Estimates from a network trained on simulations

ML-r2SCAN predicts that SnK4SiS6 [P1, #1] (temperature: 300 K) has a frequency at which the normalised accumulated lattice thermal conductivity reaches 90% of 109 cm⁻¹.

ML-r²SCAN+SOC gives CrO3 (chromium oxide) [P21/c, #14] a r2SCAN band gap with spin-orbit coupling of 2.33 eV.